Output of a DFT surrogate for real and hypothetical materials.

Formula & Space group & Functional & Shear modulus of elasticity [GPa] \\
\hline
Au5 Mn1 Zn4 & P4/mmm & ML-r²SCAN & 24.6 \\
B2 F8 In3 & R-3m & ML-r²SCAN & 5.2 \\
As3 Hf2 Te1 & Pnnm & ML-r²SCAN+rVV10 & 64 \\
Au2 Ca2 Ga1 & C2/c & ML-r²SCAN & 23.1 \\
Cr2 Ni1 O24 Se6 V3 & P1 & ML-r²SCAN+U & 31.6 \\
Fe2 Ga1 Rh2 & R-3m & ML-r²SCAN & 79 \\
Cs5 F26 O4 S4 Sb1 & P1 & ML-r²SCAN & 4.24 \\
La2Cu2Ga3 & C2/m & ML-r²SCAN & 33.4 \\
B5 Sc2 Ti1 & Cmcm & ML-r²SCAN & 196 \\
B1 Cl1 H4 Li2 O4 & P4/nmm & ML-r²SCAN+rVV10 & 21.1 \\
As4 Mg1 Zn1 & F222 & ML-r²SCAN & 25.5 \\
G-phase Hf6Ni16Si7 & - & ML-r²SCAN & 115 \\